Surrogate-model predictions for possibly hypothetical materials.

Crystal; Symmetry; System; Functional; Remark; Result
P41212 SiO2(001) on Pnma SrV2O6(100), fit 2; -; -; ML-r²SCAN+rVV10 with HSE06 band edges; -; valence band offset of SiO2 with respect to SrV2O6 0.25 eV
melt-quenched amorphous Si0.53Al0.25Zn0.22O1.309N0.231; -; -; ML-r²SCAN+rVV10; a learned potential made the glass; elastic modulus 103 GPa
Ca2PrRh; Pnma, orthorhombic; (0 0 1) face; ML-r2SCAN meta-GGA; -; work function Φ 2.69 eV
amorphous Al73Pb27 oxide; -; -; ML-r²SCAN with HSE06's shift; "a learned potential made the glass; this method failed a lab check"; predicted optical band gap (Tauc) 3.84 eV
SrInTi(AsO4)3; R3c, rhombohedral; -; ML-r²SCAN+U; -; mh* 3.7 m₀
amorphous As84Ta16 oxide; -; -; ML-r2SCAN meta-GGA; a learned potential made the glass; energy of formation per atom -2.00 eV atom⁻¹
a-Co88Hf5B7; -; -; ML-r2SCAN meta-GGA; a learned potential made the glass; material density 9.30 g/cm^3
Mo5Ga; Amm2, orthorhombic; -; ML-r2SCAN meta-GGA; -; plasma frequency 4.31 eV
LuGdO3; R-3, rhombohedral; (01-12) face; ML-r2SCAN meta-GGA; -; ionisation energy 4.65 eV
TaWO4; Pmmn, orthorhombic; (0 1 0) face; ML-r²SCAN+rVV10; -; work function Φ 4.32 eV
Ti3N4; Pnma, orthorhombic; -; ML-r²SCAN+rVV10; -; bulk modulus B0 237 GPa
MgZn2Te3; Cmc21; -; ML-DD-r²SCANH with spin-orbit coupling; -; predicted Eg 2.83 eV
Sr2SnO4; Cmce, orthorhombic; antisite Sn on the Sr sublattice, Δμ at the growth limit of lowest defect ΔHf; ML-r²SCAN with HSE06 band edges; further charges may be stable; ΔHf (EF = E_VBM + Eg/2) 1.06 eV
C10H8O6Pb; C2/c, monoclinic; -; ML-HSE06 hybrid DFT; -; electronic part of the relative permittivity (εel) 3.11
Pm-3m ThTe(110) on P63mc CdS(10-10); -; -; ML-r²SCAN+rVV10; this method failed a lab check; work of separation (WoS) 1.21 J/m²
LaAlZrO5; C2/c, monoclinic; -; ML-HSE06 hybrid DFT; -; electronic part of the relative permittivity (εel) 3.67
In0.75Al0.25As0.1875P0.8125/Al0.375Ga0.625As0.5625Sb0.4375 interface (substrate: InP(001)); -; -; ML-HSE06 + spin-orbit coupling; this method failed a lab check; valence band offset of In0.75Al0.25As0.1875P0.8125 with respect to Al0.375Ga0.625As0.5625Sb0.4375 -0.63 eV
Gd2Sc; Pnma, orthorhombic; -; ML-r2SCAN meta-GGA; -; plasma frequency 1.93 eV
amorphous SiO2/HfO2 with a mixed-oxide dipole layer (75% Sm, 25% Zr); -; -; ML-r2SCAN meta-GGA; "a learned potential made the glass; this method failed a lab check; the HfO2 is largely crystalline"; ΔVth -0.396 V
Mn4GaGePt3; C2/m; -; ML-r2SCAN meta-GGA; -; E_f -0.52 eV atom⁻¹
LiBaAs; P-6m2; K on Ba's site; ML-HSE06 hybrid DFT; further charges may be stable; charge-state transition level (0/-1) referenced to the VBM 0.00 eV
I4/mmm SnF4(001) deposited on I-4 ZnIn2Te4(100); -; -; ML-r²SCAN+rVV10; this method failed a lab check; work of separation (WoS) 0.26 J/m²
Cr4AlGeC2; P-6m2; -; ML-r2SCAN meta-GGA; -; predicted Eg 0.00 eV
ZnTe; P63mc, hexagonal; Ga incorporated on the Zn sublattice, Δμ at the growth limit of lowest defect ΔHf; ML-r²SCAN+rVV10 with HSE06 band edges; further charges may be stable; ΔHf (EF = E_VBM + Eg/2) 0.53 eV
C10H18N4O2; P21212; -; ML-HSE06 hybrid DFT; -; predicted Eg 5.77 eV
melt-quenched amorphous Ga18Ge27Si11S44; -; -; ML-HSE06 hybrid DFT; a learned potential made the glass; predicted E_gap (excl. tail states) 2.09 eV
RuB2; Pmmn, orthorhombic; -; ML-r2SCAN meta-GGA; -; plasma frequency 3.81 eV
NaZnHP2O7; P-1, triclinic; -; ML-r²SCAN+rVV10; -; G 38.1 GPa
CaEu2O4; Cmmm, orthorhombic; -; ML-r²SCANh; -; E_f -3.16 eV atom⁻¹
RbC4O3SF9; Pc, monoclinic; (0 1 0) face; ML-r²SCAN+U; -; ionisation energy 8.01 eV
Ba2CuTe3; C2/m, monoclinic; neutral missing Te atom, Te-rich growth conditions; ML-r2SCAN meta-GGA; -; energy of formation 1.04 eV
MgCo4(TeO3)4Br2; C2/c, monoclinic; (0 0 1) face, from the bulk band edges; ML-r²SCAN+U; -; ionisation energy 6.29 eV